Task: estimate the ML-r2SCAN+rVV10 on a learned potential's paths result for vacancy-mediated O self-diffusion in orthorhombic ErNi2ScO5 (space group Cmcm) (ion charge: -2, path: the easiest).
Answer: migration barrier 0.73 eV

Q: What does ML-r2SCAN on a learned potential's paths give for vacancy-mediated W self-diffusion in triclinic NiWB2O7 (space group P1) (ion charge: 2, path: the easiest)?
A: The migration barrier is 3.09 eV.

Q: What does ML-r2SCAN on a learned potential's paths give for vacancy-mediated Sb self-diffusion in cubic Mn3RhSb (space group Pm-3m) (path: the easiest)?
A: The migration barrier is 1.07 eV.

Q: What does ML-HSE06 on a learned potential's paths give for Ba migration by the vacancy mechanism in Ba2PdSe (space group Pmm2) (charge: 1, path: the easiest)?
A: The migration barrier is 0.84 eV.

Task: estimate the ML-r2SCAN+rVV10 on a learned potential's paths result for interstitial Cu diffusion in orthorhombic K2CuSb (space group Cmcm) (ion charge: 1, path: the easiest).
Answer: migration barrier 0.36 eV

Task: estimate the ML-HSE06 on a learned potential's paths result for interstitial Ac diffusion in rhombohedral Ac2Se3 (space group R-3m) (ion charge: 3, path: the easiest).
Answer: migration barrier 1.47 eV

Task: estimate the ML-r2SCAN on a learned potential's paths result for vacancy-mediated O self-diffusion in monoclinic aluminum niobate (space group C2/m) (ion charge: -2, path: the easiest).
Answer: migration barrier 0.85 eV

Q: What does ML-r2SCAN+rVV10 on a learned potential's paths give for vacancy-mediated Li self-diffusion in orthorhombic BaTbLiTe3 (space group Cmcm) (ion charge: 1, path: the easiest)?
A: The migration barrier is 1.11 eV.

Q: What does ML-HSE06 on a learned potential's paths give for vacancy-mediated S self-diffusion in monoclinic Rb4MoS5 (space group P21) (ion charge: -2, path: the easiest)?
A: The migration barrier is 0.70 eV.

Task: estimate the ML-HSE06 on a learned potential's paths result for interstitial Zn diffusion in cubic CaZn7Se8 (space group F-43m) (ion charge: 2, path: the easiest).
Answer: migration barrier 0.64 eV

Task: estimate the ML-HSE06 on a learned potential's paths result for vacancy-mediated Sc self-diffusion in rhombohedral SrSc2Al2O7 (space group R32) (ion charge: 2, path: the easiest).
Answer: migration barrier 1.84 eV

Task: estimate the ML-r2SCAN+U on a learned potential's paths result for vacancy-mediated K self-diffusion in orthorhombic potassium metavanadate (space group Pnma) (ion charge: 3, path: the easiest).
Answer: migration barrier 0.76 eV